Properties predicted by machine learning:

We ran an ML model of a dielectric-dependent hybrid + SOC on La0.5Bi0.5Al0.75Sc0.25O3/SrGeO3 on SrTiO3(001) (remark: this method failed a lab check) and found that its barrier height for holes going from the first layer to the second layer is 0.37 eV.